Surrogate-model predictions

Within ML-estimated r2SCAN+rVV10, Fm-3m PtIn2(111) on C2/m Ni3Sn4(20-1) is found to have a W$_{sep}$ of 1.7 J/m2.
the Ti$_3$Al (0001)/SrY$_2$O$_4$ (100) interface was studied in ML-estimated r2SCAN+rVV10 (remark: this method failed a lab check: work of separation), where its W$_{sep}$ equals 1.2 J/m2.
the MgMoN$_2$ (10$\bar{1}$0)/LiRhO$_2$ (0001) interface was studied in ML-estimated r2SCAN+rVV10, where its W$_{sep}$ equals 1.3 J/m2.
Within ML-estimated r2SCAN+rVV10, the TaRu (101)/Pt$_2$B (0001) interface is found to have a W$_{sep}$ of 4.6 J/m2.
P21/m TaS3(10-2) on P63/mmc Ru(10-10) was studied in ML-estimated r2SCAN+rVV10, where its W$_{sep}$ equals 2.2 J/m2.
Within ML-estimated r2SCAN+rVV10, the fcc Co (111)/LaTe (100) interface is found to have a W$_{sep}$ of 2 J/m2.
Within ML-estimated r2SCAN+rVV10, the SnS$_2$ (0001)/BaMg$_2$P$_2$ (0001) interface is found to have a W$_{sep}$ of 0.5 J/m2.
P-6m2 WC(10-11) on Pm-3m YPt3(111) was studied in ML-estimated r2SCAN+rVV10, where its W$_{sep}$ equals 3.8 J/m2.
Within ML-estimated r2SCAN+rVV10, the PtIn$_2$ (110)/ScAlN$_2$ (100) [wurtzite (11-20)] interface (remark: this method failed a lab check: work of separation) is found to have a W$_{sep}$ of 1.2 J/m2.
Within ML-estimated r2SCAN+rVV10, the TiN (100)/CsICl$_2$ (10$\bar{1}$1) interface (remark: this method failed a lab check: work of separation) is found to have a W$_{sep}$ of 1.5 J/m2.
the TaO$_2$ (110)/InPS$_4$ (100) interface was studied in ML-estimated r2SCAN+rVV10 (remark: this method failed a lab check: work of separation), where its W$_{sep}$ equals 1.3 J/m2.
Within ML-estimated r2SCAN+rVV10, the HoTl (110)/La$_2$Zr$_2$O$_7$ (110) interface (remark: this method failed a lab check: work of separation) is found to have a W$_{sep}$ of 1.2 J/m2.